Predictions of a model fitted to DFT for real and hypothetical materials (not calculations):

When Al3Pd2Mg5 (#63) is calculated with ML-r2SCAN meta-GGA, the plasma frequency is 4.33 eV.
When Hf5Ag (#65) is calculated with ML-r2SCAN meta-GGA, the plasma frequency is 3.19 eV.
We ran ML-r2SCAN meta-GGA on Ti2AlZn8 (#2) and found that its plasma frequency is 3.39 eV.
We ran ML-r2SCAN meta-GGA on Ta2Pt9Cu (P4/mmm) and found that its plasma frequency is 2.88 eV.
When Y3ZrN (Pm-3m) is calculated with ML-r2SCAN, from the Fermi surface, the mean plasma frequency is 2.69 eV.
We ran ML-r2SCAN meta-GGA on Al6Ag6Y (#71) and found that its plasma frequency is 4.75 eV.
When Au2Pt2Cu9Al3Sc3 (#123) is calculated with ML-r2SCAN meta-GGA, the plasma frequency is 4.36 eV.
We ran ML-r2SCAN meta-GGA on VMg5La6 (#65) and found that its plasma frequency is 1.98 eV.
We ran ML-r2SCAN meta-GGA on TiCuZn2 (P4/mmm) and found that its plasma frequency is 5.20 eV.
We ran ML-r2SCAN meta-GGA on MnHf2MoN2 (P-42m) and found that its plasma frequency is 3.26 eV.
We ran ML-r2SCAN, from the Fermi surface on Mg3Sc3Zn5CN5 (I-4m2) and found that its mean plasma frequency is 3.84 eV.
When Pd7MgAs2Te2 (I4/mmm) is calculated with ML-r2SCAN meta-GGA, the plasma frequency is 4.64 eV.